formula & theory & remark & threshold shift [V] \\
\hline
amorphous SiO₂/HfO₂ with a mixed-oxide dipole layer (75% Po, 25% Cs) & ML-DFT-r2SCAN & a learned potential made the glass; this method failed a lab check; the HfO2 is largely crystalline & -1.27 \\
amorphous SiO₂/HfO₂ with a mixed-oxide dipole layer (75% Sn, 25% Ba) & ML-DFT-r2SCAN & a learned potential made the glass; this method failed a lab check; the HfO2 is largely crystalline & -0.44 \\
amorphous SiO2/HfO2 with an oxide layer of 75% Pr and 25% Ta & ML-DFT-r2SCAN & a learned potential made the glass; this method failed a lab check; the HfO2 is largely crystalline & -0.45 \\
amorphous SiO₂/HfO₂ with a mixed-oxide dipole layer (50% Cs, 50% Y) & ML-DFT-r2SCAN & a learned potential made the glass; this method failed a lab check; the HfO2 is largely crystalline & -1.21 \\
(Mg,Ti)O_x-inserted amorphous SiO₂/HfO₂ at a cation dose of 10.9×10¹⁴ cm⁻² (50% Mg, 50% Ti) & ML-DFT-r2SCAN & a learned potential made the glass; this method failed a lab check; the HfO2 is largely crystalline & -0.18 \\
amorphous SiO₂/HfO₂ with a mixed-oxide dipole layer (50% Al, 50% La) & ML-DFT-r2SCAN & a learned potential made the glass; this method failed a lab check; the HfO2 is largely crystalline & -0.35 \\
amorphous SiO₂/HfO₂ with a mixed-oxide dipole layer (50% Ca, 50% Tc) & ML-DFT-r2SCAN & a learned potential made the glass; this method failed a lab check; the HfO2 is largely crystalline & -0.57 \\
amorphous SiO₂/HfO₂ with a mixed-oxide dipole layer (75% Li, 25% Eu) & ML-DFT-r2SCAN & a learned potential made the glass; this method failed a lab check; the HfO2 is largely crystalline & -0.77 \\
amorphous SiO2/HfO2 with an oxide layer of 75% In and 25% U & ML-DFT-r2SCAN & a learned potential made the glass; this method failed a lab check; the HfO2 is largely crystalline & -0.11 \\
amorphous SiO₂/HfO₂ with a mixed-oxide dipole layer (75% Ta, 25% Tl) & ML-DFT-r2SCAN & a learned potential made the glass; this method failed a lab check; the HfO2 is largely crystalline & -0.45 \\
SiO₂/HfO₂ (amorphous, dipole layer: Sc oxide, cation dose: 3.6×10¹⁴/cm²) & ML-DFT-r2SCAN & a learned potential made the glass; this method failed a lab check; the HfO2 is largely crystalline & -0.12 \\
amorphous SiO2/HfO2 with an oxide layer of 75% Ag and 25% Sc & ML-DFT-r2SCAN & a learned potential made the glass; this method failed a lab check; the HfO2 is largely crystalline & -0.85 \\
amorphous SiO₂/HfO₂ with a mixed-oxide dipole layer (50% Al, 50% Ta) & ML-DFT-r2SCAN & a learned potential made the glass; this method failed a lab check; the HfO2 is largely crystalline & 0.06 \\
amorphous SiO2/HfO2 with an oxide layer of 75% Sm and 25% La & ML-DFT-r2SCAN & a learned potential made the glass; this method failed a lab check; the HfO2 is largely crystalline & -0.54 \\
amorphous SiO₂/HfO₂ with a mixed-oxide dipole layer (50% Al, 50% V) & ML-DFT-r2SCAN & a learned potential made the glass; this method failed a lab check; the HfO2 is largely crystalline & 0.03 \\
(Ra,In)O_x-inserted amorphous SiO₂/HfO₂ at a cation dose of 10.9×10¹⁴ cm⁻² (50% Ra, 50% In) & ML-DFT-r2SCAN & a learned potential made the glass; this method failed a lab check; the HfO2 is largely crystalline & -0.84 \\
amorphous SiO₂/HfO₂ with a mixed-oxide dipole layer (75% Tl, 25% Pm) & ML-DFT-r2SCAN & a learned potential made the glass; this method failed a lab check; the HfO2 is largely crystalline & -1.04 \\
amorphous SiO₂/HfO₂ with a mixed-oxide dipole layer (75% Tb, 25% Mg) & ML-DFT-r2SCAN & a learned potential made the glass; this method failed a lab check; the HfO2 is largely crystalline & -0.41 \\
stack with W oxide between amorphous SiO₂ and amorphous HfO₂ & ML-DFT-r2SCAN & a learned potential made the glass; this method failed a lab check; the HfO2 is largely crystalline & -0.22 \\
amorphous SiO2/HfO2 with an oxide layer of 75% Al and 25% Nd & ML-DFT-r2SCAN & a learned potential made the glass; this method failed a lab check; the HfO2 is largely crystalline & -0.12 \\
amorphous SiO₂/HfO₂ with a mixed-oxide dipole layer (75% Be, 25% V) & ML-DFT-r2SCAN & a learned potential made the glass; this method failed a lab check; the HfO2 is largely crystalline & 0.09 \\
amorphous SiO₂/HfO₂ with a mixed-oxide dipole layer (75% Sn, 25% Sm) & ML-DFT-r2SCAN & a learned potential made the glass; this method failed a lab check; the HfO2 is largely crystalline & -0.14 \\
amorphous SiO₂/HfO₂ with a mixed-oxide dipole layer (75% Th, 25% Mg) & ML-DFT-r2SCAN & a learned potential made the glass; this method failed a lab check; the HfO2 is largely crystalline & -0.39 \\
amorphous SiO₂/HfO₂ with a mixed-oxide dipole layer (50% Eu, 50% Sr) & ML-DFT-r2SCAN & a learned potential made the glass; this method failed a lab check; the HfO2 is largely crystalline & -0.84 \\